ML estimates for known or invented materials (not simulated directly).

We ran ML-r²SCAN with HSE06 band edges on interstitial Ta in BiTaO4 in P2/c (remark: further charges may be stable) and found that its (0/1-) level relative to the valence band maximum is 3.37 eV.
When a Bi_O center in LaBi₃O₆ in P2₁/m, monoclinic is calculated with ML-r²SCAN+rVV10 with HSE06 band edges (remark: further charges may be stable), the (0/1-) level relative to the valence band maximum is 1.89 eV.
We ran ML-r²SCAN with HSE06 band edges on a C_As center in In₃Ga₄Te₁₀As₁₀ in P1, triclinic (remark: further charges may be stable) and found that its (0/1-) level relative to the valence band maximum is 0.16 eV.
When a Br_Se center in KLaSe₂ in R-3m, rhombohedral is calculated with ML-r²SCAN+rVV10 with HSE06 band edges (remark: further charges may be stable), the (0/1-) level relative to the valence band maximum is 3.13 eV.
We ran ML-DD-RSH-CAM on a Sb_Ga center in GaSbO₄ in I4₁/a, tetragonal (remark: further charges may be stable) and found that its (0/1-) level relative to the valence band maximum is 4.46 eV.
We ran ML-HSE on a V_Ag center in AgGaS₂ in I-42d, tetragonal (remark: further charges may be stable) and found that its (0/1-) level relative to the valence band maximum is 0.08 eV.
When Sc on Nb's site in ScNbO4 in P2/c is calculated with ML-HSE (remark: further charges may be stable), the (0/1-) level relative to the valence band maximum is 1.08 eV.
When a Mgᵢ center in CuGaO₂ in R-3m, rhombohedral is calculated with ML-HSE (remark: further charges may be stable), the (0/1-) level relative to the valence band maximum is 2.56 eV.